Estimates, from a fitted model

ML-estimated polycrystalline shear modulus [GPa]:
MgSb, 23.4
BAu2 (No. 227), 33.2
BiAlTeICl3, 7.1
Y5B3, 37.0
NbB0.0497C0.9443, 202
Si7Ni4Ag2, 61
Fe2AgB2 (Cmmm), 86
Ba5BrCl3O18, 16.8
Mg4Ce, 20.4
Ba2Ge0.08Sb0.01Si0.79Sn0.12, 12.1
AuMo2, 89
ZnTiN2, 63
TiHfCa2O6, 100
PdCoF4, 29.1
Nb0.8Zr0.2, 29.9
Al2La4O12Pt2Sr, 72